All values below are estimates from a machine-learned model of what the named method would give, not calculations or measurements. Some random noise has been added.

The relaxed work of separation for Au(001) deposited over sulfur at 0.65 monolayer coverage on Ru-ended caesium chloride-type RuSi(111) (remark: not checked against measurements), according to ML-r²SCAN, is about 0.16 J m-2.
In this work, the binding energy (positive if they attract) (between neutral defects) for a vacancy of Ge next to Au on Si's site in zinc-blende SiGe (F-43m, an ordered alloy) at the ML-HSE level is about 1.7 eV.
The ML-r²SCAN segregation energy (minimum dopant energy over interface sites minus its energy within the semiconductor) for an interface between PdGe (MnP type) and Si(111) containing an interstitial sulfur atom (remark: an idealized interface) is -2.4 eV.
With ML-HSE, the binding energy (positive if they attract) (between neutral defects) for the vacancy–tin complex (Vac(Ga)–Sn(Ga)) in gallium monophosphide (GaP) is 2.3 eV.
For a system consisting of Ni(111) on rock salt-type ZrN(110) with carbon impurities at 2.3e14 cm⁻² between them (remark: not checked against measurements), the ML-r²SCAN separation energy per unit area (after relaxation, impurity kept on the side that minimizes the energy) is 3.7 J m-2.
Result for a substitutional carbon impurity adjacent to a substitutional cadmium impurity in Si, ML-HSE level, complex binding energy (positive means attraction) for neutral pair from neutral constituents: 0.6 eV.
The binding energy (positive if they attract) (between neutral defects) obtained with ML-HSE for Zn on Si's site next to interstitial Ru in zinc-blende SiGe (F-43m, an ordered alloy) is 1.9 eV.
Property: E<sub>b</sub> for neutral pair from neutral constituents (positive means attraction); system: the Ga<sub>Si</sub>–Cl<sub>i</sub> center in Si-I; ML-HSE value: 1.4 eV.
If you need the Eb (isolated defects minus complex) for neutral pair from neutral constituents for the S–N complex (S(Si)–N(i)) in diamond cubic silicon (Fd-3m, no. 227), ML-HSE gives 1.86 eV.
Turning to the silver interstitial at the junction of ScNiSi and Si(100) (remark: an idealized interface), the ML-r²SCAN interfacial dopant segregation energy amounts to about -2.0 eV.
